Machine-learning estimates, not calculations

According to surrogate HSE06, O on Al's site next to a vacancy of Al in θ-Al2O3 (C2/m) has an energy lowering upon pairing, O_Al(+1) + v_Al(-1) → O_Al–v_Al(0) of 1.63 eV.
At the surrogate HSE06 level, Fe substituting for Ga paired with a single Mn atom replacing Ga at nearest-neighbour distance in ZB GaAs shows a neutral-state association energy of 0.16 eV.
According to ML-predicted HSE06, an interstitial H atom as a nearest neighbour of Cr at an interstitial site in α-quartz SiO2 has an energy released by the reaction Cr_i(0) + H_i(-1) → Cr_i–H_i(-1) of 0.76 eV.
At the ML-predicted HSE06 level, Si on Hf's site next to Te on O's site in m-HfO2 shows a binding energy (positive if they attract) (Si_Hf(0) + Te_O(+6) → Si_Hf–Te_O(+6)) of 2.97 eV.
At the ML-predicted HSE06 level, a single Si atom replacing N in the first coordination shell of Be on the Ga sublattice in hexagonal GaN (remark: shallow levels aren't counted) shows a (+2/0) level measured from the valence band maximum of 1.09 eV.
According to ML-HSE06, a nearest-neighbor pair of a Mn_i interstitial and an extra, interstitial Cu atom in Hf0.5Zr0.5O2 in hafnia's polar orthorhombic form, with Hf and Zr in alternate (001) planes (remark: shallow levels aren't counted) has a distance of the -2/-3 level below the conduction band of 0.09 eV.
At the ML-HSE06 level, a nearest-neighbor pair of a vacant O site and F at an O site in B1 MgO shows a reaction energy gain for F_O(+1) + v_O(+2) → F_O–v_O(+3) of -0.76 eV.
At the ML-predicted HSE06 level, a nearest-neighbor pair of tantalum in place of one zinc atom and lithium at a zinc site in wurtzite ZnO (P63mc) (remark: shallow levels aren't counted) shows an energy of the +2/+1 transition above the valence band top of 2.2 eV.
At the ML-predicted HSE06 level, Ru in interstitial configuration in the 0 charge state in BN (P63/mmc) (hexagonal) shows an activation energy for migration of 0.38 eV.
At the estimated HSE06 level, S on the Si site beside Be on the Si site in 4H-SiC shows a complex binding energy, Be_Si(-2) + S_Si(+1) → Be_Si–S_Si(-1) of 1.26 eV.
According to estimated HSE06, Li in place of one Ge atom paired with a K_i interstitial in rutile GeO2 has a binding energy at E_F = the conduction band's bottom of 1.99 eV.
At the surrogate HSE06 level, the V_Si defect in the first coordination shell of C at an interstitial site in SiGe, ordered as zinc blende (the real alloy is random) shows a binding energy (positive if they attract) (between neutral defects) of 2.43 eV.
According to ML-HSE06, the V_Al-N_i pair in wurtzite AlN (P63mc) has a binding energy when E_F lies at the conduction band's bottom of -1.85 eV.
According to surrogate HSE06, an O atom occupying a Zr site paired with substitutional Sc on the Zr sublattice in monoclinic ZrO2 has a binding energy (positive if they attract) (O_Zr(-4) + Sc_Zr(-1) → O_Zr–Sc_Zr(-5)) of -0.34 eV.
At the ML-estimated HSE06 level, the Fe_Ga-Si_Ga pair in β-Ga2O3 shows a binding energy, neutral complex from neutral partners of 0.86 eV.
According to ML-hybrid DFT (HSE06), vanadium migration by the interstitial mechanism in GaP (F-43m) (zinc-blende, charge +1) has a migration barrier of 1.05 eV.
According to estimated HSE06, a single Hf atom replacing Si directly beside an extra Na atom between lattice sites in beta-Si3N4 (P63/m) has a complex binding energy, Hf_Si(-1) + Na_i(-1) → Hf_Si–Na_i(-2) of 0.87 eV.
According to ML-HSE06, a single In atom replacing B in the first coordination shell of interstitial As in zinc-blende BAs has a binding energy (positive if they attract) (In_B(0) + As_i(0) → In_B–As_i(0)) of 0.07 eV.